Approximate values from a learned model for materials that may not exist

We ran ML-r2SCAN+rVV10 on the Nb(100)/1L arsenene contact and found that its unrelaxed interfacial cleavage energy is 5.49 J/m^2.

When the Nb2CS2/1L WSi2N4 contact is calculated with ML-r2SCAN+rVV10, the unrelaxed interfacial cleavage energy is 0.34 J/m^2.

We ran ML-r2SCAN+rVV10 on the NbC(100)/1L WSe2 contact and found that its unrelaxed interfacial cleavage energy is 0.57 J/m^2.

When the Al(110)/1L BiOCl contact is calculated with ML-r2SCAN+rVV10, the unrelaxed interfacial cleavage energy is 0.34 J/m^2.

We ran ML-r2SCAN+rVV10 on the Al(111)/1L GeS contact and found that its unrelaxed interfacial cleavage energy is 0.58 J/m^2.

We ran ML-r2SCAN+rVV10 on the HfTe2/1L MoSSe (Se side down) contact and found that its unrelaxed interfacial cleavage energy is 0.26 J/m^2.

We ran ML-r2SCAN+rVV10 on the As(0001)/1L WS2 contact and found that its unrelaxed interfacial cleavage energy is 0.27 J/m^2.

We ran ML-r2SCAN+rVV10 on the Ta(100)/1L GaS contact and found that its unrelaxed interfacial cleavage energy is 6.08 J/m^2.

When the IrO2(110)/1L Sb2Te3 contact is calculated with ML-r2SCAN+rVV10, the unrelaxed interfacial cleavage energy is 1.44 J/m^2.

We ran ML-r2SCAN+rVV10 on the Co(10-10)/1L MoS2 contact and found that its unrelaxed interfacial cleavage energy is 1.35 J/m^2.

When the Bi(01-12)/1L HfS2 contact is calculated with ML-r2SCAN+rVV10, the unrelaxed interfacial cleavage energy is 0.34 J/m^2.

We ran ML-r2SCAN+rVV10 on the Zn(10-10)/1L InSe contact and found that its unrelaxed interfacial cleavage energy is 0.33 J/m^2.

When monolayer α-In2Se3 (octahedral In down) on TiC(100) is calculated with ML-r2SCAN+rVV10, the unrelaxed interfacial cleavage energy is 0.57 J/m^2.

When monolayer MoSSe (S side down) on Au(100) is calculated with ML-r2SCAN+rVV10, the unrelaxed interfacial cleavage energy is 0.76 J/m^2.

When the Rh(110)/1L HfS2 contact is calculated with ML-r2SCAN+rVV10, the unrelaxed interfacial cleavage energy is 2.09 J/m^2.

We ran ML-r2SCAN+rVV10 on the Al(111)/1L MoSi2N4 contact and found that its unrelaxed interfacial cleavage energy is 0.32 J/m^2.

When the In(101)/1L MoSSe (Se side down) contact is calculated with ML-r2SCAN+rVV10, the unrelaxed interfacial cleavage energy is 0.44 J/m^2.

When the NiAl(110)/1L GaSe contact is calculated with ML-r2SCAN+rVV10, the unrelaxed interfacial cleavage energy is 0.32 J/m^2.

When the IrTe2/1L HfS2 contact is calculated with ML-r2SCAN+rVV10, the unrelaxed interfacial cleavage energy is 0.26 J/m^2.

We ran ML-r2SCAN+rVV10 on the Pb(100)/1L MoTe2 contact and found that its unrelaxed interfacial cleavage energy is 0.38 J/m^2.

We ran ML-r2SCAN+rVV10 on monolayer BiOI on TiC(100) and found that its unrelaxed interfacial cleavage energy is 0.33 J/m^2.

When the Ru(0001)/1L GaS contact is calculated with ML-r2SCAN+rVV10, the unrelaxed interfacial cleavage energy is 1.23 J/m^2.

When the Ag(100)/1L MoSi2N4 contact is calculated with ML-r2SCAN+rVV10, the unrelaxed interfacial cleavage energy is 0.43 J/m^2.

We ran ML-r2SCAN+rVV10 on the Ni(100)/1L GeSe contact and found that its unrelaxed interfacial cleavage energy is 3.47 J/m^2.

We ran ML-r2SCAN+rVV10 on the AuIn2(111)/1L WSi2N4 contact and found that its unrelaxed interfacial cleavage energy is 0.30 J/m^2.

When the Pd(110)/1L phosphorene contact is calculated with ML-r2SCAN+rVV10, the unrelaxed interfacial cleavage energy is 3.29 J/m^2.

We ran ML-r2SCAN+rVV10 on the PtTe/1L MoSSe (Se side down) contact and found that its unrelaxed interfacial cleavage energy is 0.34 J/m^2.

When the Ag(111)/1L GaS contact is calculated with ML-r2SCAN+rVV10, the unrelaxed interfacial cleavage energy is 0.44 J/m^2.

We ran ML-r2SCAN+rVV10 on the Ni(111)/1L MoSi2N4 contact and found that its unrelaxed interfacial cleavage energy is 0.52 J/m^2.

We ran ML-r2SCAN+rVV10 on the IrTe2/1L MoSi2N4 contact and found that its unrelaxed interfacial cleavage energy is 0.29 J/m^2.

When the Pd(110)/1L Bi2Te3 contact is calculated with ML-r2SCAN+rVV10, the unrelaxed interfacial cleavage energy is 2.61 J/m^2.